Surrogate-model predictions

The Mo_Ga-Na_Ga pair in beta-Ga2O3 was studied in ML-HSE06, where its binding energy (positive if they attract) (Mo_Ga(+1) + Na_Ga(-2) → Mo_Ga–Na_Ga(-1)) equals 1.01 eV.

Within ML-predicted HSE06, the Ge_Zr substitutional defect and In substituting for Zr side by side in monoclinic ZrO2 (P21/c) is found to have a binding energy (attraction positive) for Ge_Zr(-2) + In_Zr(-1) → Ge_Zr–In_Zr(-3) of -0.18 eV.

Within ML-predicted DFT-HSE06, a vacancy of O next to interstitial vanadium (V, which isn't a vacancy) in α-quartz SiO2 (P3221) is found to have a binding energy (positive if they attract) (between neutral defects) of 1.23 eV.

The 1NN complex of Al occupying one Zn site with C at a site normally held by Zn in zinc-blende ZnSe was studied in surrogate HSE06, where its equilibrium binding energy at the valence band's top equals -0.47 eV.

A nearest-neighbor pair of Zr in place of one B atom and a Re atom occupying a B site in bulk hexagonal BN was studied in ML-HSE06, where its complex binding energy, Re_B(0) + Zr_B(-1) → Re_B–Zr_B(-1) equals 1.9 eV.

Within ML-estimated HSE06, C at a N site paired with Nb on the Ga site in wurtzite GaN is found to have a binding energy for all-neutral constituents of 2.71 eV.

A nearest-neighbor pair of a H atom at an interstitial site and a Sb_Si substitution in SiGe, ordered as zinc blende (the real alloy is random) was studied in ML-predicted HSE06, where its energy gain upon Sb_Si(+1) + H_i(-1) → Sb_Si–H_i(0) equals 0.55 eV.

Within ML-HSE06, Ta occupying one Al site immediately neighbouring the Cr_i defect in w-AlN is found to have a fixed-charge binding energy (q = +1) of 1.28 eV.

Within ML-HSE06 hybrid DFT, a complex of the vanadium interstitial and Fe substituting for Mg in MgO is found to have a binding energy E$_{b}$ (Fe$_{Mg}$ (q = +1) + vanadium$_{i}$ (q = +3) → (Fe$_{Mg}$-vanadium$_{i}$) (q = +4), positive = bound) of -1.34 eV.

W on the In site paired with a W_In substitution in bixbyite In2O3 was studied in ML-HSE06, where its association energy for W_In(+3) + W_In(+3) + e⁻ → W_In–W_In(+5) equals -1.73 eV.

Within ML-HSE06, a nearest-neighbor pair of interstitial Na and N substituting for P in zinc-blende GaP (F-43m) is found to have a binding energy (positive if they attract) (between neutral defects) of -0.01 eV.

A nearest-neighbor pair of Sc substituting for O and a Cl atom occupying an O site in cubic Sc2O3 (Ia-3) was studied in ML-HSE06, where its association energy for Cl_O(+1) + Sc_O(0) → Cl_O–Sc_O(+1) equals 0.66 eV.

Within ML-predicted HSE06, the Zn_La-Fe_i complex in rhombohedral LaAlO3 is found to have a charge-conserving binding energy for Zn_La(-1) + Fe_i(0) → Zn_La–Fe_i(-1) of 0.99 eV.

Within ML-predicted HSE06, a nearest-neighbor pair of substitutional Re on the In sublattice and Li at an In site in cubic InP (F-43m) is found to have a binding energy (positive if they attract) (Fermi level at mid-gap) of 1.13 eV.

Ti at a site normally held by Hf with Cu occupying one Hf site as its nearest neighbour in monoclinic HfO2 was studied in surrogate HSE06, where its binding energy (positive if they attract) (Cu_Hf(-3) + Ti_Hf(-1) → Cu_Hf–Ti_Hf(-4)) equals -0.35 eV.

A single Sn atom replacing C directly beside substitutional Ti on the C site in C (Fd-3m) was studied in ML-estimated HSE06, where its fixed-charge binding energy (q = +2) equals 1.85 eV.

Within ML-HSE06, a Sr_Al substitution paired with an extra, interstitial aluminum atom in theta-Al2O3 is found to have a binding energy with pair and constituents neutral of 6.46 eV.

A N_i interstitial beside Te on the Ge site in alpha-Ge was studied in ML-estimated HSE06, where its pair binding energy for a Fermi level at the conduction band's bottom equals 1.09 eV.

The nearest-neighbour configuration of the Fe interstitial and substitutional B on the Si site in β-Si3N4 was studied in ML-predicted HSE06, where its binding energy of the complex formed via B_Si(-1) + Fe_i(0) → B_Si–Fe_i(-1) equals 0.48 eV.

The Na_i defect with Mg substituting for Si as its nearest neighbour in 4H-SiC (P63mc) was studied in surrogate HSE06, where its pair binding energy for a Fermi level at the conduction band's bottom equals 1.38 eV.

Within estimated HSE06, a C atom occupying a Mo site paired with Zn on the Mo site in bulk 2H-MoS2 is found to have a pair binding energy for a Fermi level at the valence band's top of 0.9 eV.

Within estimated HSE06, an interstitial Li atom and a single W atom replacing Zr on neighbouring sites in Hf0.5Zr0.5O2 in hafnia's polar orthorhombic form, with Hf and Zr in alternate (001) planes is found to have an energy lowering upon pairing, W_Zr(-4) + Li_i(-1) → W_Zr–Li_i(-5) of 1 eV.

Within surrogate HSE06, a Mo_Zn substitution paired with silicon substituting for zinc in wurtzite ZnO is found to have a reaction energy gain for Mo_Zn(+1) + Si_Zn(+2) + e⁻ → Mo_Zn–Si_Zn(+2) of -0.29 eV.

Within ML-HSE06, a vacant Y site directly beside Cu at a site normally held by Y in bixbyite Y2O3 is found to have a binding energy of the -1 complex of 1.41 eV.